At 300 K, Sc0.45Yb1.55Si2O7 has an ML-estimated elastic modulus E of 220 GPa.

At 300 K, K2Ni3 has an ML-estimated elastic modulus E of 13 GPa.